P63/mmc Co(0001) on P-3m1 ZrSe2(0001) was studied in ML-r2SCAN+rVV10 with HSE06 band edges (remark: this method failed a lab check), where its φ_Bn equals 0.12 eV.
Within ML-r2SCAN+rVV10 with HSE06 band edges, a cubic LaCd(110)/PbHfO3(100) (P4mm) Schottky contact (remark: this method failed a lab check) is found to have a φ_Bn of 0.13 eV.
Within ML-r2SCAN+rVV10 with HSE06 band edges, a cubic PrH2(110)/tetragonal CuGaTe2(110) Schottky contact (remark: this method failed a lab check; 4f levels left out) is found to have a φ_Bn of 0.48 eV.
Within ML-r2SCAN+rVV10 with HSE06 band edges, a cubic Cu(111)/orthorhombic LaYO3(110) Schottky contact (remark: this method failed a lab check) is found to have a φ_Bn of 3.24 eV.
Fm-3m Al(111) on C2/c Li3TaO4(010) was studied in ML-r2SCAN+rVV10 with HSE06 band edges (remark: this method failed a lab check), where its φ_Bn equals 1.20 eV.
Within ML-r2SCAN+rVV10 with HSE06 band edges, a cubic TiN(100)/monoclinic Ta2O5(100) Schottky contact (remark: this method failed a lab check) is found to have a φ_Bn of 0.34 eV.
Fm-3m HoAs(100) on Pnnm FeP2(001) was studied in ML-r2SCAN+rVV10 with HSE06 band edges (remark: this method failed a lab check; 4f levels left out), where its φ_Bn equals 0.73 eV.
a hexagonal CrSb(10-10)/hexagonal MoS2(0001) Schottky contact was studied in ML-r2SCAN+rVV10 with HSE06 band edges (remark: this method failed a lab check), where its φ_Bn equals 0.69 eV.